Predictions of a model fitted to DFT for materials that may not exist

ML-r²SCAN predicts that BiNi2Li2Ba (P-4m2, no. 115) has a ΔEf of -0.19 eV per atom.
ML-r2SCAN+D3 predicts that amorphous Ga22As78 (remark: a learned potential made the glass) has an energy of formation of -0.26 eV per atom.
an ML model of the study of adsorption in HSE06 (starting from r2SCAN's structures) gives a Cu3Ti3Se(111) slab (Fd-3m, no. 227) a ΔE_ads(CO) at the HSE06 level of -3.00 eV.
an ML model of a dielectric-dependent hybrid + spin-orbit coupling gives the KTa0.75Nb0.25O3/SrHfO3 heterojunction, coherently strained to (001)-oriented LaGa0.5Sc0.5O3 (remark: this method failed a lab check) a band offset CBM(SrHfO3) − CBM(KTa0.75Nb0.25O3) of 2.64 eV.
ML-r2SCAN+rVV10 predicts that glassy zinc gallium tin oxide (Ga/(Zn+Ga+Sn) = 0.32, Sn/(Zn+Ga+Sn) = 0.24) (remark: a learned potential made the glass) has a dens. of 5.81 g/cc.
ML-r²SCAN gives a neutral Al vacancy in Zr5Al4 (P63/mcm) (Al-rich) an E_f of 2.40 eV.
ML-HSE gives La2SiO5 (C2/c, no. 15) a ΔEf of -3.44 eV per atom.
ML-r2SCAN with hybrid band edges predicts that a La0.9Hf0.1O1.13N0.28/GaN gate stack (remark: a learned potential made the glass; this method failed a lab check) has an electron tunneling barrier of 1.02 eV.
ML-HSE predicts that an Ag atom occupying a Ca lattice site in Ca2Ge3O8 (C2/m, no. 12) (remark: further charges may be stable) has a trap level Et − Ev (0/−) of 2.00 eV.
ML-r²SCAN gives In4Mg5N6 (R-3m, no. 166) a ΔEf of -0.48 eV per atom.
ML-r²SCAN predicts that In in the Au matrix (T = 450 K) has an intergranular segregation free energy of -0.27 eV.
ML-r²SCAN gives a SnLaGe(221) slab (Cmcm, no. 63) a vacuum work function of 3.49 eV.
ML-r2SCAN with HSE06 band edges gives an Y atom occupying a Ti lattice site in TiMgLa2O6 (P2_1/c, no. 14) (remark: further charges may be stable) a trap level Et − Ev (+/0) of 0.44 eV.
ML-r²SCAN predicts that Sc10Ti8B12C5N6 (Cc) has a shear modulus G of 184 GPa.
ML-r²SCAN predicts that an InAuIr2(110) slab (Fm-3m, no. 225) has a vacuum work function of 4.94 eV.
ML-r2SCAN on a learned potential's paths gives vacancy-mediated Ba self-diffusion in Ti2BaS5 (C2/m, no. 12) (ion charge: 2, path: the easiest) a migration energy barrier of 1.58 eV.
ML-r2SCAN+rVV10 with HSE06 band edges predicts that a cubic ZrB12(110)/hexagonal Si3N4(0001) Schottky contact (remark: this method failed a lab check) has a ΦBn of 3.84 eV.
ML-r²SCAN predicts that the HfRh3/InAlP2(001) interface has an interfacial energy of -0.17 J/m2.
ML-r2SCAN+rVV10 predicts that glassy hafnium aluminum zirconium niobium oxide (Al/(Hf+Al+Zr+Nb) = 0.25, Zr/(Hf+Al+Zr+Nb) = 0.21, Nb/(Hf+Al+Zr+Nb) = 0.14) (remark: a learned potential made the glass) has a dens. of 6.62 g/cc.
ML-HSE predicts that C18H18N2S2 (Cc, no. 9) has a predicted band-gap energy of 3.83 eV.
ML-r2SCAN+rVV10 with HSE06 band edges predicts that SnSe monolayer supported on NiSi2(111) (remark: this method failed a lab check) has a ΦBn of 0.82 eV.
ML-r2SCAN+rVV10 gives glassy hafnium yttrium magnesium oxide (Y/(Hf+Y+Mg) = 0.25, Mg/(Hf+Y+Mg) = 0.24) (remark: a learned potential made the glass) a dens. of 7.28 g/cc.
ML-HSE gives glassy SiAlON (22.3 at.% Si, 16.2 at.% Al, 46.7 at.% O and 14.8 at.% N) (remark: a learned potential made the glass) a predicted gap with tail states of 4.67 eV.
ML-r2SCAN+rVV10 predicts that Mn2Bi3SbSeS7 (Cm, no. 8) (remark: without LO-TO splitting) has a highest Γ-point phonon frequency of 301 cm⁻¹.
ML-r2SCAN+rVV10 predicts that WRuO4N (R-3m, no. 166) has a predicted band-gap energy of 0.15 eV.
ML-r²SCAN gives In3Al21AcAs25 (P-1, no. 2) a mean linear CTE at 300 K of 5.2 ppm/K.
ML-r²SCAN gives BiZrLi3RbS6 (P-1, no. 2) (remark: without LO-TO splitting) a highest Γ-point phonon frequency of 393 cm⁻¹.
ML-r2SCAN+rVV10 predicts that a Zn2CaAs2(0001) slab (P-3m1, no. 164) has an E_vac − E_VBM of 4.63 eV.
ML-r²SCAN gives a Cd3Ca5O8(01-18) slab (R-3m, no. 166) (from the bulk band edges) an E_vac − E_VBM of 4.65 eV.
ML-r2SCAN with HSE06 band edges gives an interstitial H atom in W2O11P2 (Pnma, no. 62) (in the growth regime where the defect forms most readily) (remark: further charges may be stable) a defect formation enthalpy with the Fermi energy at midgap of -0.83 eV.
ML-r2SCAN+rVV10 predicts that glassy Ge–Si–Se (44 at.% Ge, 38 at.% Si and 18 at.% Se) (remark: a learned potential made the glass) has a Young's modulus of 78 GPa.
ML-r2SCAN with HSE06 band edges predicts that a Sb atom occupying an As lattice site in CuCaAs (P6_3/mmc, no. 194) (remark: further charges may be stable) has a trap level Et − Ev (0/−) of 0.41 eV.